# Machine-learning estimates for possibly hypothetical materials

ML-r2SCAN+rVV10 run on C14H14Br4O3 (space group P-1) finished: average electron effective mass = 6.5 m₀
ML-r2SCAN+U run on CoCrO4 (space group P622) finished: bulk modulus B = 58 GPa
an ML model of a dielectric-dependent hybrid + SOC run on PbHfO3/LaYO3 on PrScO3(001) (remark: this method failed a lab check) finished: valence band offset of the first layer with respect to the second layer = 0.74 eV
ML-r2SCAN with HSE06 band edges run on ordered Ge0.75Si0.25O2 (space group P3221), gallium-on-germanium substitution (remark: further charges may be stable) finished: charge-state transition level (0/-) referenced to the VBM = 2.19 eV